Surrogate-model predictions

Sc2O3 (Ia-3), Re migration by the interstitial mechanism, bixbyite, charge +2 by ML-estimated DFT-HSE06 → migration barrier 2.35 eV
corundum alumina, interstitial chromium diffusion, q=+2 by ML-DFT-HSE06 → migration barrier 3.56 eV
HfSiO4 (I41/amd), Ta migration by the interstitial mechanism, zircon-type, charge 0 by estimated DFT-HSE06 → migration barrier 1.19 eV
3C-silicon carbide, interstitial copper diffusion, q=+2 by ML-predicted DFT-r2SCAN → migration barrier 1.92 eV
zincblende aluminum arsenide, interstitial calcium diffusion, q=+2 by estimated DFT-HSE06 → migration barrier 1.58 eV
bulk 2H-molybdenum disulfide, interstitial scandium diffusion, q=+1 by ML-estimated DFT-r2SCAN → migration barrier 1.47 eV
β-silicon nitride, Vac(N)-mediated C(N) diffusion, q=+2 by ML-DFT-HSE06 → migration barrier 4.06 eV
wurtzite aluminum nitride, interstitial helium diffusion, q=+2 by ML-estimated DFT-r2SCAN → migration barrier 1.9 eV
α-quartz germanium dioxide, interstitial bismuth diffusion, q=+1 by surrogate DFT-r2SCAN → migration barrier 0.73 eV
GaSb (F-43m), La migration by the interstitial mechanism, zinc-blende, charge +3 by ML-predicted DFT-r2SCAN → migration barrier 1.3 eV
BAs (F-43m), Ru migration by the interstitial mechanism, zinc-blende, charge 0 by ML-estimated DFT-HSE06 → migration barrier 1.86 eV
BeO (P63mc), Y migration by the vacancy mechanism, wurtzite, on Be's site, paired with a vacancy of Be, charge -1 by surrogate DFT-HSE06 → migration barrier 2.43 eV
zincblende zinc sulfide, Vac(Zn)-mediated Ge(Zn) diffusion, q=0 by ML-DFT-r2SCAN → migration barrier 1.8 eV
ZrO2 (P42/nmc), Ti migration by the vacancy mechanism, tetragonal, on Zr's site, paired with a vacancy of Zr, charge -4 by estimated DFT-HSE06 → migration barrier 2.92 eV
zincblende cadmium telluride, interstitial antimony diffusion, q=+5 by surrogate DFT-HSE06 → migration barrier 1.63 eV
ZnSe (F-43m), Si migration by the vacancy mechanism, zinc-blende, on Zn's site, paired with a vacancy of Zn, charge -2 by estimated DFT-r2SCAN → migration barrier 1.69 eV